Estimated by a model fitted to DFT

* TiC(100) covered by Nb2C(100): ML-estimated r²SCAN+rVV10 interface separation energy 3.24 J/m^2
* P4/nmm LaOF(100) on I-42d ZnSnAs2(110): ML-estimated r²SCAN+rVV10 interface separation energy 1.19 J/m^2
* P21212 Pd7Se4(010) on Ibam Ba2ZnBi2(110): ML-estimated r²SCAN+rVV10 (remark: this method failed a lab check: work of separation) interface separation energy 1.56 J/m^2
* SiGe(110) covered by Nb(111): ML-estimated r²SCAN+rVV10 (remark: this method failed a lab check: work of separation) interface separation energy 4.11 J/m^2